Machine-learning estimates, not calculations

Ag(111) with a Hf3AlN(001) overlayer / surrogate r2SCAN+rVV10 / work of separation: 2.46 J m-2
Bi2TeO5(100) with a Co2AlSi2(01-11) overlayer / surrogate r2SCAN+rVV10 (remark: this method failed a lab check: work of separation) / work of separation: 0.87 J m-2